Estimates, from a fitted model

# ML-estimated C_44 [gigapascals]; ML-estimated heat of formation [eV/at.]
MnCu2Ge 69 -0.07
YGa1.66Al0.34 58 -0.69
Pb3MgNb2S9 26.7 -0.91
Mg23Al23Ni54 79 -0.40
dimagnesium carbide 71 -0.06
FeH3 81 0.08
HoFe2Cl2O 16.3 -1.87
Cs2BaBr4 6.8 -2.33
LiGaNiO3 78 -1.96
Mn3Al2(CS4)3 15.7 -0.62
Rb0.6K0.4F 10.4 -2.91
RbAsS4 7.7 -0.55
Cu1.8S0.75Se0.25 29.8 -0.23
Fe0.79Gd0.21Sn 52 -0.22
DyEr12 28.1 -0.09